Formula & Symmetry & System & Functional & Remark & Result \\
\hline
YScWO$_{6}$ & P2$_{1}$/m & antisite W on the Sc sublattice (W$_\text{Sc}$), at the chemical potential limit most favorable to the defect & ML-r2SCAN with HSE06 band edges & further charges may be stable & formation energy for E$_{F}$ in the middle of the band gap -2.08 eV \\
HfO$_{2}$ with a Re overlayer & - & - & ML-r²SCAN & a learned potential made the glass & work per unit area to separate the interface without relaxation 2.69 J/m2 \\
Ca$_{2}$Y$_{9}$Cd$_{4}$Ga$_{36}$Ag$_{3}$ & P4/mmm & - & ML-r²SCAN & - & estimated band gap E$_{g}$ 0.00 eV \\
4H-SiC/La$_{0.8}$Sc$_{0.2}$O$_{1.09}$N$_{0.27}$ interface & - & - & ML-r2SCAN with hybrid band edges & a learned potential made the glass; this method failed a lab check & ΔE$_{c}$ (La$_{0.8}$Sc$_{0.2}$O$_{1.09}$N$_{0.27}$ relative to 4H-SiC) -0.09 eV \\
BaMo$_{2}$O$_{7}$ (110) & Pbcm & from the bulk band edges & ML-HSE & - & valence band maximum below the vacuum level 8.28 eV \\
La$_{2}$Gd$_{4}$NbIO$_{11}$ & P-42$_{1}$m & neutral La vacancy (V$_\text{La}$), in the lanthanum-rich limit & ML-r²SCAN & - & E$_{form}$ 11.53 eV \\
Rh2MnSb & I4/mmm & neutral Sb vacancy, Sb-rich & ML-r²SCAN & - & E$_{form}$ 2.29 eV \\
Fm-3m LaH2(110) on I4/mcm KN3(001) & - & - & ML-r2SCAN+rVV10 with HSE06 band edges & this method failed a lab check & n-SBH 1.50 eV \\
CdTe(001)–AuSn interface & - & - & ML-r2SCAN with HSE06 band edges & this method failed a lab check & n-SBH 0.34 eV \\
amorphous V0.8Al0.2O2.3 on InAlAs2 & - & - & ML-r2SCAN with hybrid band edges & a learned potential made the glass; this method failed a lab check & ΔE$_{c}$ (V$_{0.8}$Al$_{0.2}$O$_{2.3}$ relative to InAlAs$_{2}$) 0.51 eV \\
Y4PdSeS2 & P4mm & - & ML-r²SCAN & - & plasma frequency ω$_{p}$ 3.29 eV \\
Mg2V12Fe3Ni4Sn & Pmma & - & ML-r²SCAN & - & modulus of elasticity in shear 66 GPa \\